Machine-learning estimates, not calculations

β-Si3N4, lanthanum at a silicon site paired with substitutional titanium on the silicon sublattice
functional: ML-estimated HSE06
binding energy (positive if they attract) (Fermi level at the valence band's top): 0.54 eV

monoclinic HfO2, Co_i-Li_i complex
functional: ML-predicted HSE06
neutral complex dissociation energy: 0.87 eV